CdNaTbTe3 in Cmcm; ML-r2SCAN+rVV10; hole mass 0.51 m_e
F14HgMn3Sr2 in Pc; ML-r2SCAN+U; hole mass 12.0 m_e
AgHf2(NO4)3 in R-3c; ML-r²SCAN; hole mass 8.8 m_e
CsFrO2 in C2/c; ML-r2SCAN+rVV10; hole mass 3.8 m_e
O4SeTi in P2_1/c; ML-r2SCAN+rVV10; hole mass 2.37 m_e
O7Ru2Si in C2/c; ML-r2SCAN+rVV10; hole mass 2.27 m_e
BaSr3W4N8O4 in Pca21; ML-r²SCAN; hole mass 1.47 m_e
HgTe4W2 in R-3m; ML-r2SCAN+rVV10; hole mass 0.83 m_e
As10Mg7 in Fdd2; ML-r²SCAN; hole mass 1.38 m_e
C2H2BClF3N in P6_3/m; ML-r2SCAN+rVV10; hole mass 9.4 m_e
Bi2Na3PS6 in C2/m; ML-r2SCAN+rVV10; hole mass 0.87 m_e
C6H12BO4N2Cl in P1; ML-r2SCAN+rVV10; hole mass 8.9 m_e
C4H7BrINS2 in Cc; ML-r2SCAN+rVV10; hole mass 6.3 m_e
F6GeMnNa2 in R3; ML-r2SCAN+U; hole mass 5.4 m_e
Be5N4Zn in Pmmn; ML-r²SCAN; hole mass 0.95 m_e
O2Rb2SSn in Cmcm; ML-r²SCAN; hole mass 2.33 m_e